Estimates, from a fitted model

# ML-estimated Young modulus [GPa]; ML-estimated volume per atom [Å³]; ML-estimated bulk modulus [gigapascals]; ML-estimated thermal conductivity κ [W/(cm K)]; ML-estimated highest phonon frequency [wavenumbers]
CaCdSi: 97 23 60 0.0261 280
Fe1.78Cu0.22O3: 192 10.1 200 0.082 670
Ti0.361Zr0.019Ta0.53V0.09N: 449 10.2 311 0.142 680
H3Ba3Mn4N4 (Immm, #71): 99 15.1 66 0.0303 1200
CaV4CuF24: 27.6 13.9 15.9 0.0123 840
GdRh3C0.93B0.07: 179 14.2 190 0.061 530
Gd2YNbO7: 190 13.4 139 0.0097 850
TaHfTiN: 261 14.8 199 0.252 610
Li3C3H16N2: 21.7 8.2 12.9 0.0213 2900
Al4Ni9: 196 11.5 175 0.317 360
Ba0.42Ni4Sb4.78Sn7.22: 110 22 83 0.205 210
Fe0.88Ge3.12N0.86: 168 14.7 116 0.087 490
ZrN0.099C0.891: 409 13.1 224 0.270 590
HfP2O7: 138 14.2 100 0.068 1300
Ti4HNO4: 263 9.6 201 0.115 1000
Mg0.5Ni0.5Ti2O5: 214 10.9 177 0.0274 810
CeSc: 46.0 29 34.0 0.106 200
Ni7Ir (Im-3m): 242 11.4 210 0.72 290
BaAl2Lu2O7: 222 12.3 157 0.0277 810
LaCoNi: 66 17.6 82 0.075 240
GdNi2B2: 180 12.3 141 0.219 650
Co2Mn (I4/mcm, #140): 181 12.0 147 0.447 300
MnCo0.07Fe1.93Si (Fm-3m, #225): 317 11.0 218 0.143 360
Hf0.74W0.26C: 467 11.8 275 0.200 660
RbEu(FeSi)4 (P4/mmm, #123): 113 18.0 68 0.0424 460
S2Se7: 24.9 27 14.2 0.0134 350
Pt2.29Rh1.71: 279 14.5 273 0.77 220
Ni3V1.25P0.75O8: 158 10.7 130 0.0386 1000
Yb5Dy5Fe4Si6Ru12: 154 17.1 139 0.053 380
FeWSe4: 58 21 39.5 0.0381 310
Si3SnSe4: 39.5 25 32.4 0.0128 450
BiH6BrN2: 26.0 12.9 18.9 0.0123 2800